Surrogate-model predictions for materials that may not exist (not simulated directly):

formula  symmetry  case  theory  result
Cr$_{2}$GaC  P6$_{3}$/mmc  (10$\bar{1}$0) slab  ML-r2SCAN  adsorption energy of F by r2SCAN -0.90 eV
NiTi3Si2  Pbcn  (110) surface  ML-RPBE  adsorption energy of N by RPBE -2.00 eV
NbRh$_{2}$Be  Fm$\bar{3}$m  (110) slab  ML-RPBE  adsorption energy of H by RPBE -0.50 eV
BeSb  P6$_{3}$/mmc  (10$\bar{1}$0) slab  ML-r2SCAN  adsorption energy of NH3 by r2SCAN -1.06 eV
La$_{3}$MnFeSe$_{7}$  P6$_{3}$  (10$\bar{1}$0) slab  an ML model of the study of adsorption in HSE06+D4 (starting from r2SCAN's structures)  adsorption energy of CO by HSE06+D4 -0.56 eV
La$_{4}$SiAs$_{2}$  I$\bar{4}$2d  (213) slab  ML-RPBE  adsorption energy of H by RPBE -0.81 eV
Gd$_{5}$Au$_{2}$Bi$_{3}$Sb$_{2}$  P$\bar{3}$m1  (01$\bar{1}$4) slab  ML-r2SCAN  adsorption energy of OOH by r2SCAN 1.86 eV
Ca$_{2}$SnO$_{4}$  Pbca  (001) slab  ML-r2SCAN  adsorption energy of H by r2SCAN 0.48 eV
Sc$_{6}$CN$_{2}$  P$\bar{3}$1m  (0001) slab  ML-r2SCAN  adsorption energy of H by r2SCAN -1.45 eV
Ag$_{2}$MgGeSe$_{4}$  Pc  (010) slab  ML-RPBE  adsorption energy of OOH by RPBE 3.98 eV
ScC$_{2}$  P6/mmm  (10$\bar{1}$1) slab  an ML model of the study of adsorption in HSE06 (starting from r2SCAN's structures)  adsorption energy of OH by HSE06 -1.08 eV
Ta9Nb3Ga8C4  Imm2  (010) surface  ML-r2SCAN  adsorption energy of H by r2SCAN -0.89 eV
Ir$_{2}$Al$_{3}$  I4/mmm  (110) slab  an ML model of the study of adsorption in HSE06+D4 (starting from r2SCAN's structures)  adsorption energy of S by HSE06+D4 -1.81 eV
CaMgAgGe2  I-4m2  (001) surface  ML-r2SCAN  adsorption energy of O by r2SCAN -1.13 eV
Co2InC  P63/mmc  (0001) surface  an ML model of the study of adsorption in HSE06+D4 (starting from r2SCAN+rVV10's structures)  adsorption energy of S by HSE06+D4 -2.35 eV
MnRu$_{4}$Ga$_{5}$  P4/mmm  (001) slab  ML-r2SCAN  adsorption energy of H by r2SCAN -0.58 eV
Y$_{2}$Al$_{6}$CuNi  R3m  (01$\bar{1}$5) slab  ML-r2SCAN  adsorption energy of H by r2SCAN -0.65 eV
Zr$_{2}$BN  R$\bar{3}$m  (0001) slab  ML-RPBE  adsorption energy of H by RPBE -1.19 eV
CoPd$_{8}$Se$_{8}$  P$\bar{4}$  (100) slab  ML-RPBE  adsorption energy of S by RPBE -0.06 eV
NdHf5N6  C2/m  (10-1) surface  ML-r2SCAN  adsorption energy of H by r2SCAN -0.69 eV
Pa2SiC2  I4/mmm  (112) surface  ML-RPBE  adsorption energy of H by RPBE -0.58 eV
Pu2TaMn5GaRu  P1  (001) surface  ML-RPBE  adsorption energy of H by RPBE -0.60 eV
YMg$_{2}$Zn$_{10}$  Fmmm  (110) slab  ML-RPBE  adsorption energy of CH3 by RPBE 0.74 eV
V3RhP2  Pmc21  (010) surface  an ML model of the study of adsorption in HSE06 (starting from r2SCAN's structures)  adsorption energy of CO by HSE06 -2.09 eV
HfMnRuPt  F$\bar{4}$3m  (100) slab  ML-r2SCAN  adsorption energy of H by r2SCAN -0.79 eV
In3Ga7  C2/m  (010) surface  ML-r2SCAN  adsorption energy of H by r2SCAN 0.35 eV
Ti4C3O  Pm-3m  (100) surface  ML-RPBE  adsorption energy of H by RPBE 0.01 eV
Zr$_{6}$SnSi$_{2}$  Immm  (001) slab  an ML model of the study of adsorption in HSE06 (starting from r2SCAN's structures)  adsorption energy of F by HSE06 -2.86 eV
Zr2VN  R-3m  (10-14) surface  ML-r2SCAN  adsorption energy of H by r2SCAN -1.31 eV
Y$_{3}$ScO$_{6}$  R$\bar{3}$  (01$\bar{1}$2) slab  an ML model of the study of adsorption in HSE06 (starting from r2SCAN's structures)  adsorption energy of F by HSE06 0.25 eV
IrPd$_{2}$  Immm  (110) slab  an ML model of the study of adsorption in HSE06 (starting from r2SCAN's structures)  adsorption energy of CO by HSE06 -2.20 eV
W4Fe5B6  P4/mbm  (201) surface  an ML model of the study of adsorption in HSE06+D4 (starting from r2SCAN's structures)  adsorption energy of CO by HSE06+D4 -2.18 eV